# Output of a DFT surrogate for real and hypothetical materials (not calculations)

Calculations on Ge on the Sb site in monoclinic Sb2Se3 (C2/m) (at the allowed chemical potentials that minimize its formation energy) with ML-r2SCAN+rVV10 with HSE06 band edges (remark: further charges may be stable) yield an E_form (E_F at midgap) of 0.27 eV.
Calculations on monoclinic V2Sc2O7 (C2/m) with ML-r2SCAN+U and HSE06 yield an ion-clamped dielectric constant of 4.65.
With ML-DD-RSH-CAM, we obtain for a Hg-on-K antisite in trigonal AlHg2KTe4 (P3_121) (remark: further charges may be stable) an ε(0/-1) − E_v of 1.17 eV.
Calculations on a CuPd (110)/β-silicon nitride-type Si3N4 (0001) stack with ML-r2SCAN+rVV10 with HSE06 band edges yield a Schottky barrier Φ_n of 4.03 eV.